Machine-learning estimates, not calculations

[ML-r²SCAN+rVV10] cubic SrHg(111)/cubic ScPt(110) stack: interfacial work of separation = 1.7 J m-2
[ML-r²SCAN+rVV10] monoclinic Pt3Si(11-1)/fcc Al(100) stack: interfacial work of separation = 3.7 J m-2
[ML-r²SCAN+rVV10] fluorite-type PrH2(111)/cubic KBr(100) stack (remark: this method failed a lab check: work of separation): interfacial work of separation = 0.2 J m-2
[ML-r²SCAN+rVV10] cubic Mo3Si(100)/rhombohedral MgCN2(01-12) stack (remark: this method failed a lab check: work of separation): interfacial work of separation = 1.2 J m-2
[ML-r²SCAN+rVV10] hcp Lu(0001)/CsCl-type NdHg(110) stack: interfacial work of separation = 2.3 J m-2
[ML-r²SCAN+rVV10] hexagonal Zr5Ge3(10-10)/tetragonal PbTiO3(100) stack (remark: this method failed a lab check: work of separation): interfacial work of separation = 2.8 J m-2
[ML-r²SCAN+rVV10] interface between NiAl(110) and pseudobrookite-structured Ta3N5(110) (remark: this method failed its lab check): interfacial work of separation = 1.3 J m-2
[ML-r²SCAN+rVV10] tetragonal Mo3B2(100)/orthorhombic Ti9Se2(010) stack: interfacial work of separation = 3.8 J m-2
[ML-r²SCAN+rVV10] I4/mmm NbGa3(001) on Pnma NiSi(011): interfacial work of separation = 2.9 J m-2
[ML-r²SCAN+rVV10] orthorhombic Ir2Si(001)/rhombohedral Sr2NBr(0001) stack (remark: this method failed a lab check: work of separation): interfacial work of separation = 0.4 J m-2
[ML-r²SCAN+rVV10] tetragonal CdAs2(100)/hexagonal LaBr3(10-10) stack: interfacial work of separation = 0.6 J m-2
[ML-r²SCAN+rVV10] R-3m RbLuSe2(11-20) on P63/mmc GaS(0001): interfacial work of separation = 0.3 J m-2
[ML-r²SCAN+rVV10] rock-salt TbAs(100)/monoclinic MoO2(010) stack: interfacial work of separation = 1.2 J m-2
[ML-r²SCAN+rVV10] cubic MgPd(100)/A15 Nb3Au(100) stack: interfacial work of separation = 3.8 J m-2
[ML-r²SCAN+rVV10] F-43m ScPdSb(110) on P6222 CrSi2(10-10): interfacial work of separation = 3 J m-2
[ML-r²SCAN+rVV10] C2/m Ga4GeO8(001) on R3m InSe(0001): interfacial work of separation = 0.3 J m-2
[ML-r²SCAN+rVV10] CsCl-type PrCd(110)/α-V3S(110) stack: interfacial work of separation = 2.3 J m-2
[ML-r²SCAN+rVV10] I4/m Ti5Se4(100) on Pnma Sr3SiO(100) (remark: this method failed a lab check: work of separation): interfacial work of separation = 0.6 J m-2
[ML-r²SCAN+rVV10] interface between K(110) and MnP-structured PdSi(111) (remark: this method has passed no lab check, and failed one on pairs that react): interfacial work of separation = 1.3 J m-2
[ML-r²SCAN+rVV10] trigonal MgBe2N2(0001)/hexagonal MgTe(10-10) stack: interfacial work of separation = 0.4 J m-2
[ML-r²SCAN+rVV10] TiAl(101) on BeO(11−20) (wurtzite structure) (remark: this method failed a lab check: a work of adhesion's change between two substrates): interfacial work of separation = 0.9 J m-2
[ML-r²SCAN+rVV10] cubic TiC(100)/palmierite-type Sr3V2O8(01-12) stack (remark: this method failed a lab check: work of separation): interfacial work of separation = 0.7 J m-2
[ML-r²SCAN+rVV10] hexagonal AlB2(0001)/cubic ZnS(110) stack (remark: this method failed a lab check: work of separation): interfacial work of separation = 0.6 J m-2
[ML-r²SCAN+rVV10] Fm-3m Co2MnGa(110) on P42/mnm IrO2(100): interfacial work of separation = 3.7 J m-2